Estimated by a model fitted to DFT

{"formula": "R-3m NaHoS2(10-14) on Cc Cu2SiSe3(010)", "xc": "surrogate r2SCAN+rVV10", "work per unit area to separate the interface into two free surfaces [J/m2]": 0.67}
{"formula": "Nb4O5(100) on top of Nd(0001)", "xc": "surrogate r2SCAN+rVV10", "work per unit area to separate the interface into two free surfaces [J/m2]": 2.99}
{"formula": "Pd(100) on top of Ti6Ge5(011)", "xc": "surrogate r2SCAN+rVV10", "work per unit area to separate the interface into two free surfaces [J/m2]": 4.45}
{"formula": "RbTmS2(0001) on top of RbSmO2(10-14)", "xc": "surrogate r2SCAN+rVV10", "work per unit area to separate the interface into two free surfaces [J/m2]": 0.4}